Machine-learning estimates for real and hypothetical materials (not simulated directly)

At the ML-r²SCAN+rVV10, quasi-harmonic to first order level, SnInP3 (space group R3m) shows a r²SCAN orientation-averaged coefficient of linear thermal expansion at 300 K of 10 ×10⁻⁶ K⁻¹.
According to ML-r²SCAN, quasi-harmonic to first order, TiNbIn2 (space group C2, #5) has a r²SCAN orientation-averaged coefficient of linear thermal expansion at 300 K of 10 ×10⁻⁶ K⁻¹.
According to ML-r²SCAN, quasi-harmonic to first order, Sc3BC3 (space group Cmcm, #63) has a r²SCAN orientation-averaged coefficient of linear thermal expansion at 300 K of 7 ×10⁻⁶ K⁻¹.
According to ML-r²SCAN, quasi-harmonic to first order, Ti3AlH (space group Pm-3m, #221) has a r²SCAN orientation-averaged coefficient of linear thermal expansion at 300 K of 8 ×10⁻⁶ K⁻¹.
According to ML-r²SCAN, quasi-harmonic to first order, Y3TlC (space group Pm-3m, #221) has a r²SCAN orientation-averaged coefficient of linear thermal expansion at 300 K of 8 ×10⁻⁶ K⁻¹.
According to ML-r²SCAN, quasi-harmonic to first order, dibarium silicate (Ba2SiO4) (space group I4/mmm, #139) has a r²SCAN orientation-averaged coefficient of linear thermal expansion at 300 K of 12 ×10⁻⁶ K⁻¹.
According to ML-r²SCAN, quasi-harmonic to first order, La6UO12 (space group R-3, #148) has a r²SCAN orientation-averaged coefficient of linear thermal expansion at 300 K of 9 ×10⁻⁶ K⁻¹.
At the ML-r2SCAN level, Ti2SnO (space group P63/mmc, #194) shows an αV/3 at 300 K of 11 ×10⁻⁶ K⁻¹.
According to ML-r²SCAN, quasi-harmonic to first order, Dy8CAs6 (space group Fm-3m, #225) has a r²SCAN orientation-averaged coefficient of linear thermal expansion at 300 K of 9 ×10⁻⁶ K⁻¹.
At the ML-r²SCAN+rVV10 level, Zn4Te3Se (space group P-43m, #215) shows an αV/3 at 300 K of 8 ×10⁻⁶ K⁻¹.
According to ML-r2SCAN, Ba3AlN3 (space group P4/mmm) has an αV/3 at 300 K of 15 ×10⁻⁶ K⁻¹.
According to ML-r²SCAN+rVV10, quasi-harmonic to first order, AgIn2AsS2 (space group I-4m2, #119) has a r²SCAN orientation-averaged coefficient of linear thermal expansion at 300 K of 4 ×10⁻⁶ K⁻¹.
At the ML-r²SCAN, quasi-harmonic to first order level, yttrium orthoborate (YBO3) (space group Pnma, #62) shows a r²SCAN orientation-averaged coefficient of linear thermal expansion at 300 K of 9 ×10⁻⁶ K⁻¹.
At the ML-r²SCAN, quasi-harmonic to first order level, samarium sesquioxide (Sm2O3) (space group P6522, #179) shows a r²SCAN orientation-averaged coefficient of linear thermal expansion at 300 K of 8 ×10⁻⁶ K⁻¹.
At the ML-r²SCAN, quasi-harmonic to first order level, YNbC2 (space group P63/mmc, #194) shows a r²SCAN orientation-averaged coefficient of linear thermal expansion at 300 K of 7 ×10⁻⁶ K⁻¹.
At the ML-r²SCAN, quasi-harmonic to first order level, LiHfTiCu2O6 (space group Pbcm, #57) shows a r²SCAN orientation-averaged coefficient of linear thermal expansion at 300 K of 9 ×10⁻⁶ K⁻¹.
At the ML-r²SCAN, quasi-harmonic to first order level, Li2PbS2 (space group P-3m1, #164) shows a r²SCAN orientation-averaged coefficient of linear thermal expansion at 300 K of 24 ×10⁻⁶ K⁻¹.
At the ML-r²SCAN+rVV10, quasi-harmonic to first order level, NdZn2RuPb3O9 (space group P-1) shows a r²SCAN orientation-averaged coefficient of linear thermal expansion at 300 K of 9 ×10⁻⁶ K⁻¹.
According to ML-r²SCAN, quasi-harmonic to first order, SrTiN (space group Cmmm, #65) has a r²SCAN orientation-averaged coefficient of linear thermal expansion at 300 K of 10 ×10⁻⁶ K⁻¹.
At the ML-r2SCAN level, Sc3Ga3Si2As8 (space group Pna21, #33) shows an αV/3 at 300 K of 9 ×10⁻⁶ K⁻¹.
At the ML-r2SCAN level, Sc6Hg2N (space group Fm-3m, #225) shows an αV/3 at 300 K of 11 ×10⁻⁶ K⁻¹.
At the ML-r²SCAN, quasi-harmonic to first order level, Sr2SnSeO3 (space group Fm-3m, #225) shows a r²SCAN orientation-averaged coefficient of linear thermal expansion at 300 K of 11 ×10⁻⁶ K⁻¹.
At the ML-r2SCAN level, Ce2SnO5 (space group P21/c, #14) shows an αV/3 at 300 K of 9 ×10⁻⁶ K⁻¹.
According to ML-r²SCAN, quasi-harmonic to first order, YCsO2 (space group P63/mmc, #194) has a r²SCAN orientation-averaged coefficient of linear thermal expansion at 300 K of 12 ×10⁻⁶ K⁻¹.
At the ML-r2SCAN level, cubic magnesium metasilicate perovskite shows an αV/3 at 300 K of 10 ×10⁻⁶ K⁻¹.
According to ML-r²SCAN, quasi-harmonic to first order, Ca2CdS (space group Cmcm, #63) has a r²SCAN orientation-averaged coefficient of linear thermal expansion at 300 K of 18 ×10⁻⁶ K⁻¹.
According to ML-r2SCAN, Ga4CuRh4Au (space group I41/amd) has an αV/3 at 300 K of 12 ×10⁻⁶ K⁻¹.
According to ML-r2SCAN, K4HgNp3O12 (space group Im-3m, #229) has an αV/3 at 300 K of 12 ×10⁻⁶ K⁻¹.
According to ML-r²SCAN, quasi-harmonic to first order, La2YIn2Ni2 (space group I-4m2, #119) has a r²SCAN orientation-averaged coefficient of linear thermal expansion at 300 K of 13 ×10⁻⁶ K⁻¹.
At the ML-r²SCAN, quasi-harmonic to first order level, MgBi2S4 (space group Fd-3m) shows a r²SCAN orientation-averaged coefficient of linear thermal expansion at 300 K of 10 ×10⁻⁶ K⁻¹.
At the ML-r²SCAN, quasi-harmonic to first order level, BaRa2O3 (space group I-43m) shows a r²SCAN orientation-averaged coefficient of linear thermal expansion at 300 K of 14 ×10⁻⁶ K⁻¹.
At the ML-r2SCAN level, Ga2Sn2Ge (space group I-4, #82) shows an αV/3 at 300 K of 8 ×10⁻⁶ K⁻¹.